Formula; Space group; Case; Functional; Result
Rb3Ga2Mo2HO11; #62; -; ML-r²SCAN shifted to the HSE06 gap; threshold energy for direct absorption of 10 per micrometer 5.80 eV
ZnWCrMn; #216; -; ML-r2SCAN; Young's modulus (Y) 267 GPa
SmAcNb2Se8; #5; -; ML-r²SCAN shifted to the HSE06 gap; threshold energy for direct absorption of 1 per micrometer 1.73 eV
SrY4S5; #12; -; ML-r2SCAN; Young's modulus (Y) 124 GPa
Ba2Ca4ScPd12W2O24; #6; -; ML-r2SCAN; reflectance (λ = 550 nm) 29.7 %
AsPRu2S2; P21/c; -; ML-r2SCAN; intensity of the strongest IR band 686 km/mol
YMnGa; #189; -; ML-r2SCAN; absorptive part ε_2 of the complex permittivity for 633 nm light 18.7
Mg2HgZn2Se5; Cm; -; ML-r2SCAN; magnetic moment per atom 0.000 μ_B/atom
Ba2ZrHfO6; #225; V(O)⁰, in the oxygen-rich limit; ML-r2SCAN; energy of formation with atoms fixed at their unrelaxed positions 7.1 eV
ordered BaTe0.5Se0.5; #166; V(Se)⁰; ML-r²SCAN+rVV10; change in total supercell magnetisation on introducing a vacancy 0.013 μB
Sr2Mn3Al6; #4; -; ML-r2SCAN; S-wave velocity V_S 3.42 km s⁻¹
NaTh2TlSe2S2F2; #1; -; ML-r²SCAN+rVV10; predicted electronic band gap E_g with SOC included 1.82 eV
Al5PdPt4; #123; -; ML-r2SCAN; lowest Drude plasma frequency 6.70 eV
Li4Ba3Ge2N6; #12; -; ML-HSE06; predicted electronic band gap E_g with SOC included 3.02 eV
GaSb/Si1−xGex (x = 0.09375) interface (substrate: InP0.8125Sb0.1875(001)); -; -; ML-HSE06 + spin-orbit coupling; predicted E_g(Si0.90625Ge0.09375) 0.250 eV
Mg2CdZn2S5; #119; absolute temperature 300 K; ML-r2SCAN; lattice component of thermal diffusivity 5.6 mm²/s
Bi2RhCrO6; R3; -; ML-r²SCAN+U; normalized volume derivative of the magnetic moment, (V/M)(dM/dV) 0.26
In4Rh2Pd; #166; -; ML-r2SCAN; ρ × λ (best axis) 11.2 ×10⁻¹⁶ Ω m²
SrCoOTe; #186; -; ML-r2SCAN; energy difference from the first conduction band to the next with the same spin 0.01 eV
La6Al2O; #225; -; ML-r2SCAN; reflectance (λ = 450 nm) 57.1 %
ZnGa; #14; -; ML-r2SCAN; magnetic moment per atom 0.000 μ_B/atom
LiCrSe2; #160; absolute temperature 300 K; ML-r²SCAN+rVV10; median relaxation time of heat-carrying phonons 7.2 ps
LaScAgZn; #216; -; ML-r2SCAN; Poisson coefficient 0.359
YRh2Bi; #65; -; ML-r2SCAN; calculated density 10.3 g/cm3